# Neural-network predictions for materials that may not exist (not first-principles results)

compound  space group  system  method  remark  result
(114) intermetallic Mn3Pd4Ga surface  I4/mmm, #139  -  ML-DFT (r2SCAN)  -  r²SCAN adsorption energy of N 0.08 eV
AgCaIn2V3O12  C2/c  (110) surface  ML-DFT-PBEsol  -  specific surface energy 0.66 J/m2
amorphous Hf49W29La22 oxide  -  -  ML-r2SCAN with HSE06's shift  a learned potential made the glass; this method failed a lab check  estimated optical gap E_opt from Tauc extrapolation 4.31 eV
IrAlBi  F-43m  -  ML-r2SCAN+rVV10  -  estimated bandgap 0.00 eV
(012) intermetallic Sr3IrCu surface  Pmmn, #59  -  ML-DFT (r2SCAN)  -  OH adsorption energy (r2SCAN) -2.17 eV
Pb3MnO4  P63/m  -  ML-r2SCAN+U, with HSE06's ε∞  -  static εr 14.4
AgMg2AlTe4 (silver magnesium aluminum telluride)  I-42m, #121  Va_{Te} defect  ML-DD-RSH-CAM  further charges may be stable  transition level ε(-/0) measured from the VBM 2.41 eV
Y4Ta11O21 (yttrium tantalum oxide)  P-1, #2  (010) facet  ML-DFT-PBEsol  -  specific surface energy 1.29 J/m2
Na2BaSnS4 (sodium barium tin sulfide)  I-42m, #121  (001) facet  an ML model of the study of adsorption in HSE06 (starting from r2SCAN's structures)  -  E_ads(S) from HSE06 0.64 eV
YTe2PS2  P-1  -  ML-hybrid DFT (HSE06)  -  estimated bandgap 1.27 eV
Mo9Ge (molybdenum germanide)  P21/m, #11  -  ML-DFT (r2SCAN)  -  ħω_p 3.91 eV
CsThSnP3 (cesium thorium tin phosphide)  Cmcm, #63  -  ML-r2SCAN+rVV10  without LO-TO splitting  highest-frequency Γ mode without LO–TO splitting 349 cm⁻¹